At the ML-r2SCAN with HSE06 band edges level, PdGa5 on Ga2AsSb(001) (remark: this method failed a lab check) shows an n-type Schottky barrier of 0.21 eV.

According to ML-r2SCAN with HSE06 band edges, LuB2 on GaN(10-10) (remark: this method failed a lab check) has an n-type Schottky barrier of 0.79 eV.

According to ML-r2SCAN with HSE06 band edges, the Pd$_{5}$B$_{2}$–H-terminated diamond(100) interface (remark: this method failed a lab check) has an n-type Schottky barrier of 4.85 eV.

At the ML-r2SCAN with HSE06 band edges level, the Y$_{3}$Si$_{5}$–GaN(10$\bar{1}$0) interface (remark: this method failed a lab check) shows an n-type Schottky barrier of 0.70 eV.